At the ML-r2SCAN+U level, a (010)-oriented surface of triclinic strontium copper oxide (SrCuO2) (space group P-1) shows a valence band maximum below the vacuum level of 3.53 eV. According to ML-DFT (r2SCAN), a (10-2)-oriented surface of monoclinic yttrium scandium sulfide (YSc3S6) (space group P21/m) has a valence band maximum below the vacuum level of 6.36 eV.